Estimated by a model fitted to DFT

RuB2(110) (ruthenium diboride type)–Cr(110) interface; ML-predicted r2SCAN+rVV10 (remark: this method has passed no lab check, and failed one on pairs that react); interfacial work of separation: 4.81 J m⁻²
TaTe4(100)/TaB(010) junction; ML-predicted r2SCAN+rVV10; interfacial work of separation: 3.12 J m⁻²
Fm-3m TiC(100) on Cmce FeSi2(110); ML-predicted r2SCAN+rVV10 (remark: this method failed a lab check: work of separation); interfacial work of separation: 2.9 J m⁻²
BaZrO3(110)/ZnRh2O4(110) junction; ML-predicted r2SCAN+rVV10; interfacial work of separation: 2.99 J m⁻²
CuSe2(010)/IrO2(100) junction; ML-predicted r2SCAN+rVV10; interfacial work of separation: 1.16 J m⁻²
NdCd(100)/TiAlN2(110) [rock salt (100)] junction; ML-predicted r2SCAN+rVV10; interfacial work of separation: 1.57 J m⁻²
Pt2B(0001)/Al(111) junction; ML-predicted r2SCAN+rVV10; interfacial work of separation: 3.64 J m⁻²
V3Sb(110)/B(11-20) junction; ML-predicted r2SCAN+rVV10 (remark: this method failed a lab check: work of separation); interfacial work of separation: 5.22 J m⁻²
TaN-ended Ta2N(10−11) (ε-Fe2N type)–Ni(111) interface; ML-predicted r2SCAN+rVV10 (remark: this method has passed no lab check, and failed one on pairs that react); interfacial work of separation: 3.39 J m⁻²
PaIr3(110)/TaN(11-20) [P-6m2] junction; ML-predicted r2SCAN+rVV10; interfacial work of separation: 4.55 J m⁻²
R-3m NaScO2(0001) on I4/mmm Bi2O2Se(103); ML-predicted r2SCAN+rVV10; interfacial work of separation: 0.52 J m⁻²
CuAl2(101)/LaN(100) junction; ML-predicted r2SCAN+rVV10 (remark: this method failed a lab check: work of separation); interfacial work of separation: 1.83 J m⁻²
ThNi2(10-11)/TaC(100) junction; ML-predicted r2SCAN+rVV10; interfacial work of separation: 2.51 J m⁻²
Pm-3m CuAu3(100) on P21/c ZnAs2(100); ML-predicted r2SCAN+rVV10 (remark: this method failed a lab check: work of separation); interfacial work of separation: 1.57 J m⁻²
AlF3(0001)/ZrS2(0001) junction; ML-predicted r2SCAN+rVV10; interfacial work of separation: 0.15 J m⁻²
Ag2BaSnSe4(001)/CaZnF4(001) junction; ML-predicted r2SCAN+rVV10; interfacial work of separation: 0.48 J m⁻²
P-1 Mg2V2O7(001) on P-31m BaSb2O6(10-11); ML-predicted r2SCAN+rVV10; interfacial work of separation: 0.92 J m⁻²
P63/mmc Lu(10-11) on P6/mmm LaZn5(0001); ML-predicted r2SCAN+rVV10; interfacial work of separation: 2.94 J m⁻²
PdSi(101)/AgAlS2(110) junction; ML-predicted r2SCAN+rVV10 (remark: this method failed a lab check: work of separation); interfacial work of separation: 1.05 J m⁻²
Zr(0001)/ZrH2(101) junction; ML-predicted r2SCAN+rVV10; interfacial work of separation: 2.73 J m⁻²
InTe(100)/Ru(0001) junction; ML-predicted r2SCAN+rVV10; interfacial work of separation: 2.1 J m⁻²
R-3m PdCoO2(01-12) on Pm-3n Cr3Si(111); ML-predicted r2SCAN+rVV10; interfacial work of separation: 3.6 J m⁻²
RuAl(111)/Sr3GaN3(0001) junction; ML-predicted r2SCAN+rVV10 (remark: this method failed a lab check: work of separation); interfacial work of separation: 2.88 J m⁻²
ZnGa2S4(100)/WO3(001) junction; ML-predicted r2SCAN+rVV10; interfacial work of separation: 0.21 J m⁻²